Output of a DFT surrogate for materials that may not exist (not simulated directly).

compound & space group & case & method & remark & result \\
\hline
β-In$_{0.5}$Al$_{1.5}$O$_3$/β-In$_{0.25}$Al$_{0.75}$GaO$_3$ heterostructure, strained to β-Al$_{0.75}$Ga$_{1.25}$O$_3$ (001) & - & - & an ML model of a dielectric-dependent hybrid + spin-orbit coupling & this method failed a lab check & electron barrier from the first layer into the second -0.3 eV \\
hexagonal La & #191 & dilute Mn dopant & ML-DFT-r2SCAN & - & heat of solution from its element 0.6 eV \\
cubic ZnMg$_3$SrTe$_5$ & #198 & - & ML-r2SCAN+rVV10 & - & predicted band gap 2.5 eV \\
Pt2Sn3 on InAlP2(001) & - & - & ML-r2SCAN with HSE06 band edges & this method failed a lab check & electron barrier 1.2 eV \\